## Sr₂UVGaSiO₁₀ in C2/c, No. 15, temperature: 300 K
ML-r²SCAN results
κ_lat without phonon-isotope scattering: 2.21 W/m·K

## Bi₂Si₄O₁₁ in R3̄, No. 148, temperature: 300 K
ML-r2SCAN+rVV10 results
κ_lat without phonon-isotope scattering: 2.67 W/m·K